- Fm-3m RbF(100) on Pm-3m SrZrO3(100): ML-r2SCAN+rVV10 with HSE06 band edges barrier height for holes going from the film to the substrate -3.21 eV
- monoclinic Hf2RhSi2 (space group #12): ML-r²SCAN plasma frequency ω_p 2.92 eV
- monolayer ZrS3/NbSe2: ML-r2SCAN+rVV10 unrelaxed W_sep 0.27 J/m^2
- glassy Sb44Se39Ga17: ML-r2SCAN+rVV10 (remark: a learned potential made the glass) elastic modulus 29.7 GPa